Machine-learning estimates, not calculations

Fm-3m Pb(110) on Fd-3m LaNi2(100) was studied in ML-estimated r2SCAN+rVV10, where its work per unit area to separate the interface into two free surfaces equals 2.05 J/m^2.
Within ML-estimated r2SCAN+rVV10, trigonal Ti3O(0001)/orthorhombic Ag2SO4(001) (remark: this method failed a lab check: work of separation) is found to have a work per unit area to separate the interface into two free surfaces of 3.24 J/m^2.
Fd-3m C(111) on R-3m MgAl2Se4(0001) was studied in ML-estimated r2SCAN+rVV10, where its work per unit area to separate the interface into two free surfaces equals 2.16 J/m^2.
Within ML-estimated r2SCAN+rVV10, F-43m CdSe(110) on Immm RbO(001) is found to have a work per unit area to separate the interface into two free surfaces of 0.3 J/m^2.
Within ML-estimated r2SCAN+rVV10, P-4m2 AlInAs2(100) [zincblende (110)] on Ia-3 Mg3P2(110) is found to have a work per unit area to separate the interface into two free surfaces of 1.82 J/m^2.
Within ML-estimated r2SCAN+rVV10, rhombohedral NaHoS2(10-14)/orthorhombic SiS2(010) is found to have a work per unit area to separate the interface into two free surfaces of 0.26 J/m^2.
Within ML-estimated r2SCAN+rVV10, cubic HoTl(110)/tetragonal Mo2B(101) is found to have a work per unit area to separate the interface into two free surfaces of 3.38 J/m^2.
zircon-type NbBO4(100)/orthorhombic YCuS2(100) was studied in ML-estimated r2SCAN+rVV10, where its work per unit area to separate the interface into two free surfaces equals 0.49 J/m^2.
Within ML-estimated r2SCAN+rVV10, Fm-3m ThN(100) on P4/nmm ZrS(001) is found to have a work per unit area to separate the interface into two free surfaces of 1.79 J/m^2.
monoclinic NbAs2(20-1)/cubic SrF2(110) was studied in ML-estimated r2SCAN+rVV10 (remark: this method failed a lab check: work of separation), where its work per unit area to separate the interface into two free surfaces equals 0.33 J/m^2.
Within ML-estimated r2SCAN+rVV10, fluorite-type NiSi2(111)/tetragonal SrGa4(101) is found to have a work per unit area to separate the interface into two free surfaces of 1.6 J/m^2.
cubic Rb2S(111)/rhombohedral MoS2(0001) was studied in ML-estimated r2SCAN+rVV10, where its work per unit area to separate the interface into two free surfaces equals 0.26 J/m^2.
Within ML-estimated r2SCAN+rVV10, P6222 TaGe2(0001) on I-42m Cu2HgSiTe4(001) (remark: this method failed a lab check: work of separation) is found to have a work per unit area to separate the interface into two free surfaces of 1.25 J/m^2.
Within ML-estimated r2SCAN+rVV10, Imma BaAg2(112) on P4/mmm TaRu(101) is found to have a work per unit area to separate the interface into two free surfaces of 2.26 J/m^2.
Within ML-estimated r2SCAN+rVV10, Fm-3m Rh2P(111) on Pnma MoGe2(001) is found to have a work per unit area to separate the interface into two free surfaces of 2.94 J/m^2.
hexagonal Mo2GaC(0001)/rhombohedral LiPb(11-20) was studied in ML-estimated r2SCAN+rVV10, where its work per unit area to separate the interface into two free surfaces equals 2.63 J/m^2.
fluorite-type NiSi2(110)/monoclinic Cu2SiSe3(010) was studied in ML-estimated r2SCAN+rVV10 (remark: this method failed a lab check: work of separation), where its work per unit area to separate the interface into two free surfaces equals 1.25 J/m^2.
Within ML-estimated r2SCAN+rVV10, P-3m1 Ta2C(10-10) on P63/mmc Ti3Al(10-10) is found to have a work per unit area to separate the interface into two free surfaces of 5.81 J/m^2.
Within ML-estimated r2SCAN+rVV10, pyrochlore Bi2Ru2O7(110)/rhombohedral PdCoO2(0001) is found to have a work per unit area to separate the interface into two free surfaces of 2.93 J/m^2.
Within ML-estimated r2SCAN+rVV10, P-6m2 MoP(0001) on P42/nmc Nb4O5(101) is found to have a work per unit area to separate the interface into two free surfaces of 3.3 J/m^2.
triclinic Fe3Al2Si3(001)/orthorhombic RuGa2(001) was studied in ML-estimated r2SCAN+rVV10, where its work per unit area to separate the interface into two free surfaces equals 3.21 J/m^2.
Within ML-estimated r2SCAN+rVV10, bcc Cr(110)/hexagonal Pt2B(10-10) is found to have a work per unit area to separate the interface into two free surfaces of 4.74 J/m^2.
Within ML-estimated r2SCAN+rVV10, fcc Au(100)/orthorhombic W2C(010) is found to have a work per unit area to separate the interface into two free surfaces of 3.36 J/m^2.
hexagonal TiB2(0001)/cubic GaAs(111)A was studied in ML-estimated r2SCAN+rVV10 (remark: this method failed a lab check: work of separation), where its work per unit area to separate the interface into two free surfaces equals 3.37 J/m^2.